Formula, Symmetry, Theory, Remark, Predicted band gap [eV]
La5Dy3Se8 (lanthanum dysprosium selenide), #166, ML-r2SCAN+rVV10, 4f levels left out, 0.00
Cr2Fe8CuSi6Ru8, I4/mmm, ML-r2SCAN meta-GGA, -, 0.00
intermetallic IrZn4, #87, ML-r2SCAN meta-GGA, -, 0.00
Ca2CuAl, R3m, ML-r2SCAN meta-GGA, -, 0.00
PtRhSnO6 (platinum rhodium tin oxide), #14, ML-r2SCAN meta-GGA, -, 0.00
Sr5Ge2N6, #15, ML-r2SCAN meta-GGA, -, 1.94
intermetallic BaCa3Pd4, #123, ML-r2SCAN meta-GGA, -, 0.00
Sr2Pt2Au, Cmce, ML-r2SCAN meta-GGA, -, 0.00
intermetallic ScNi2Al9, #85, ML-r2SCAN meta-GGA, -, 0.00
Rb2TeI2Br4, I4/m, ML-r2SCAN+rVV10, -, 1.82
intermetallic WZn, #65, ML-DFT (PBEsol), -, 0.00
Li3AsF8, #121, ML-r2SCAN+U+rVV10, -, 5.46
PdSi7 (palladium silicide), #215, ML-r2SCAN meta-GGA, -, 0.00
intermetallic CuNiPt, #136, ML-r2SCAN meta-GGA, -, 0.00
Ra8HfTi7O24 (radium hafnium titanium oxide), #107, ML-r2SCAN meta-GGA, -, 2.37
La4Ta12Ga3Ge4C9, #1, ML-r2SCAN meta-GGA, -, 0.00